Output of a DFT surrogate for known or invented materials.

When glassy titanium hafnium barium oxide (Ti$_{0.52}$Hf$_{0.36}$Ba$_{0.12}$O$_{1.88}$) is calculated with ML-r2SCAN (remark: a learned potential made the glass), the DC dielectric constant is 22.

We ran ML-r2SCAN on glassy La-Nb-P-O (cation ratio La:Nb:P = 77:12:11) (remark: a learned potential made the glass) and found that its DC dielectric constant is 23.

When amorphous La53Zr26Ti12Hf9 oxide is calculated with ML-r2SCAN (remark: a learned potential made the glass), the DC dielectric constant is 24.

We ran ML-r2SCAN on amorphous Fe84Zr16 oxide (remark: a learned potential made the glass) and found that its DC dielectric constant is 17.

We ran ML-r2SCAN on glassy zirconium tantalum aluminum oxide (Zr$_{0.53}$Ta$_{0.29}$Al$_{0.18}$O$_{2.055}$) (remark: a learned potential made the glass) and found that its DC dielectric constant is 20.

When amorphous Bi36Ga16Te33Se15 is calculated with ML-r2SCAN (remark: a learned potential made the glass), the DC dielectric constant is 30.

We ran ML-r2SCAN on glassy titanium zirconium hafnium magnesium oxide (Ti$_{0.44}$Zr$_{0.36}$Hf$_{0.11}$Mg$_{0.09}$O$_{1.91}$) (remark: a learned potential made the glass) and found that its DC dielectric constant is 24.

We ran ML-r2SCAN on glassy Si$_{0.795}$C$_{0.06}$N$_{0.145}$:H (17 at.% H, mass density 2.295 g cm⁻³) (remark: a learned potential made the glass) and found that its DC dielectric constant is 14.

When glassy Sb-S-Te-As (31 at.% S, 26 at.% Te and 6 at.% As, balance Sb) is calculated with ML-r2SCAN (remark: a learned potential made the glass), the DC dielectric constant is 34.

We ran ML-r2SCAN on glassy Ta-Mg-La-O (cation ratio Ta:Mg:La = 87:9:4) (remark: a learned potential made the glass) and found that its DC dielectric constant is 19.

We ran ML-r2SCAN on amorphous Hf54La31Ti10Si5 oxide (remark: a learned potential made the glass) and found that its DC dielectric constant is 21.

We ran ML-r2SCAN on amorphous Ga42Sn37In21 oxide (remark: a learned potential made the glass) and found that its DC dielectric constant is 14.

We ran ML-r2SCAN on amorphous La86Ir7Al7 oxide (remark: a learned potential made the glass) and found that its DC dielectric constant is 25.

We ran ML-r2SCAN on glassy Y$_{22.4}$Hf$_{16.2}$O$_{52.2}$N$_{9.2}$ (remark: a learned potential made the glass) and found that its DC dielectric constant is 20.

When glassy silicon boron phosphorus gallium oxide (Si$_{0.45}$B$_{0.26}$P$_{0.22}$Ga$_{0.07}$O$_{1.945}$) is calculated with ML-r2SCAN (remark: a learned potential made the glass), the DC dielectric constant is 4.1.

When glassy phosphorus titanium hafnium oxide (P$_{0.67}$Ti$_{0.21}$Hf$_{0.12}$O$_{2.335}$) is calculated with ML-r2SCAN (remark: a learned potential made the glass), the DC dielectric constant is 9.